Formula, Symmetry, Method, Static dielectric constant
BaSr2PbF8, R-3m, ML-r2SCAN, 11.8